Surrogate-model predictions

Formula & Functional & Remark & W$_{sep}$ [J m-2] \\
\hline
technetium(0001)/vanadium diboride (10$\bar{1}$2) & ML-r2SCAN+rVV10 & - & 4.68 \\
LaZn$_5$(0001)/zirconium dodecaboride (111) & ML-r2SCAN+rVV10 & - & 4.13 \\
beryllium selenide (100)/AlGaAs$_2$(001) [zincblende (100)] & ML-r2SCAN+rVV10 & - & 0.9 \\
technetium(0001)/molybdenum trioxide (100) & ML-r2SCAN+rVV10 & this method failed a lab check: work of separation & 1.72 \\
aluminum(100)/lanthanum oxyfluoride (101) & ML-r2SCAN+rVV10 & this method failed a lab check: work of separation & 0.82 \\
technetium(10$\bar{1}$1)/titanium disilicide (010) [Fddd] & ML-r2SCAN+rVV10 & - & 4.43 \\
YbHg(111)/barium aluminate (10$\bar{1}$0) & ML-r2SCAN+rVV10 & this method failed a lab check: work of separation & 1.96 \\
Ga(010) on CaZrO3(001) (orthorhombic perovskite structure) & ML-r2SCAN+rVV10 & this method failed a lab check: a work of adhesion's change between two substrates & 1 \\
silver(111)/barium tungstate (112) & ML-r2SCAN+rVV10 & this method failed a lab check: work of separation & 0.56 \\
tantalum dioxide (100)/hafnium monosilicide (001) & ML-r2SCAN+rVV10 & - & 1.35 \\
Ba$_3$SnO(110)/LaMg$_2$(110) & ML-r2SCAN+rVV10 & - & 0.84 \\
SrMg(111)/magnesium bromide (0001) & ML-r2SCAN+rVV10 & this method failed a lab check: work of separation & 0.34 \\
P-3m1 ZrTe2(0001) on P-3m1 SnSe2(0001) & ML-r2SCAN+rVV10 & this method failed a lab check: work of separation & 0.32 \\
YbIn(100)/niobium disilicide (10$\bar{1}$0) & ML-r2SCAN+rVV10 & - & 2.41 \\
ruthenium monosilicide (110)/cesium lead fluoride (110) & ML-r2SCAN+rVV10 & - & 0.91 \\
aluminum(111)/KSnAs(10$\bar{1}$0) & ML-r2SCAN+rVV10 & this method failed a lab check: work of separation & 0.62 \\
hafnium dihydride (101)/platinum(110) & ML-r2SCAN+rVV10 & - & 4.64 \\
tungsten mononitride (10$\bar{1}$0)/tantalum nitride (11$\bar{2}$0) [P$\bar{6}$2m] & ML-r2SCAN+rVV10 & - & 2.93 \\
zinc selenide (110)/InGaO$_3$(0001) & ML-r2SCAN+rVV10 & - & 1.08 \\
LaMg(100)/cesium tellurium bromide (100) & ML-r2SCAN+rVV10 & this method failed a lab check: work of separation & 1.43 \\
lead sulfide (110)/rubidium selenide (110) & ML-r2SCAN+rVV10 & - & 0.72 \\
Nb$_5$Se$_4$(110)/calcium(111) & ML-r2SCAN+rVV10 & - & 1.43 \\
erbium antimonide (100)/Cu$_{15}$Si$_4$(100) & ML-r2SCAN+rVV10 & - & 1.8 \\
P6/mmm HfB2(11-20) on Cmcm LaRh(001) & ML-r2SCAN+rVV10 & - & 3.27 \\
Zr$_3$AlN(021)/MgAu(110) & ML-r2SCAN+rVV10 & - & 2.66 \\
gold(111)/lithium fluoride (110) & ML-r2SCAN+rVV10 & this method failed a lab check: a work of adhesion's change between two substrates & 0.45 \\
tungsten disulfide (0001)/cadmium diarsenide (110) & ML-r2SCAN+rVV10 & - & 0.5 \\
trimolybdenum silicide (100)/diiron boride (101) & ML-r2SCAN+rVV10 & - & 4.06 \\
Pd$_7$Se$_4$(010)/iron(100) & ML-r2SCAN+rVV10 & - & 2.75 \\
Bi$_2$Te$_2$Se(0001)/argon(111) & ML-r2SCAN+rVV10 & - & 0.15 \\
CuAu(110)/tetragonal hafnium oxide (101) & ML-r2SCAN+rVV10 & this method failed a lab check: work of separation & 1.01 \\
aluminum(111)/c-BN(111)B & ML-r2SCAN+rVV10 & this method failed a lab check: work of separation & 3.13 \\